Machine-learning estimates, not calculations

ML-estimated r2SCAN+rVV10 predicts that FeGa3(101) on a KHgF3(110) substrate has a work of separation of 2.3 J/m².
ML-estimated r2SCAN+rVV10 predicts that CuAl(10-1) on a ZrPtGe(001) substrate has a work of separation of 3.5 J/m².
ML-estimated r2SCAN+rVV10 gives ZrC(100) on a cubic C(100) substrate (remark: this method failed a lab check: work of separation) a work of separation of 4.5 J/m².
ML-estimated r2SCAN+rVV10 predicts that Ca(001) on Ta2O5(110) (B-type pentoxide structure) (remark: this method failed a lab check: a work of adhesion's change between two substrates) has a work of separation of 1.8 J/m².
ML-estimated r2SCAN+rVV10 predicts that LuS(100) on an AlP(110) substrate (remark: this method failed a lab check: work of separation) has a work of separation of 1.1 J/m².
ML-estimated r2SCAN+rVV10 gives I4/mmm WSi2(101) on P6/mmm TaB2(10-11) a work of separation of 3.7 J/m².
ML-estimated r2SCAN+rVV10 gives Im-3m Fe(110) on R-3c IrF3(10-14) (remark: this method failed a lab check: work of separation) a work of separation of 3.2 J/m².
ML-estimated r2SCAN+rVV10 gives MoB(001) on a Ca3VN3(001) substrate (remark: this method failed a lab check: work of separation) a work of separation of 2.4 J/m².
ML-estimated r2SCAN+rVV10 predicts that Ge(110) on an AgGaS2(101) substrate has a work of separation of 1.1 J/m².
ML-estimated r2SCAN+rVV10 predicts that Sb2Se3(101) on a BaH2(100) substrate has a work of separation of 0.5 J/m².
ML-estimated r2SCAN+rVV10 predicts that BaGeF6(01-12) on a cubic CuI(110) substrate has a work of separation of 0.2 J/m².
ML-estimated r2SCAN+rVV10 predicts that CaTi2O4(001) on a PdGa(100) substrate has a work of separation of 1.6 J/m².